Properties predicted by machine learning for materials that may not exist

ML-r2SCAN+U and HSE06 gives B$_{6}$Ba$_{2}$O$_{13}$ in C2/m, no. 12 a static dielectric constant of 6.8.